Estimated by a model fitted to DFT

Formula; Space group; Case; Theory; Result
w-aluminum nitride; -; nearest-neighbor As_N–W_Al pair; ML-predicted DFT-HSE06; binding energy Eb (isolated defects minus complex) for (As_N–W_Al)^{2+} from As_N^{0} + W_Al^{2+} 0.84 eV
diamond-cubic Ge; Fd-3m; Te on Ge's site next to interstitial F; ML-estimated DFT-HSE06; binding energy Eb (isolated defects minus complex) for neutral defects 1.54 eV
4H-silicon carbide; -; nearest-neighbor In_C–Y_C pair; ML-predicted DFT-HSE06; binding energy Eb (isolated defects minus complex) for (In_C–Y_C)^{2+} from In_C^{+} + Y_C^{+} 1.57 eV
zinc-blende gallium antimonide; -; nearest-neighbor N_Sb–V_Sb pair; ML-estimated DFT-HSE06; binding energy Eb (isolated defects minus complex) for (N_Sb–V_Sb)^{-} from N_Sb^{0} + V_Sb^{-} 0.41 eV
zinc-blende GaAs; F-43m; Mg on Ga's site next to P on Ga's site; ML-estimated DFT-HSE06; binding energy Eb (isolated defects minus complex) for (Mg_Ga–P_Ga)^{0} from Mg_Ga^{-} + P_Ga^{+} 0.41 eV
IGZO (InGaZnO4); P2/m; nearest-neighbor Na_In–Y_In pair, ordered alloy phase; estimated DFT-HSE06; binding energy Eb (isolated defects minus complex) for (Na_In–Y_In)^{+} from Na_In^{+} + Y_In^{0} 0.25 eV
ZrSiO4; I41/amd; C on O's site next to La on Zr's site; surrogate DFT-HSE06; binding energy Eb (isolated defects minus complex) for (C_O–La_Zr)^{2-} from C_O^{-} + La_Zr^{-} -0.37 eV
rutile germania; -; nearest-neighbor C_O–H_i pair; surrogate DFT-HSE06; binding energy Eb (isolated defects minus complex) for (C_O–H_i)^{3+} from C_O^{2+} + H_i^{+} 0.02 eV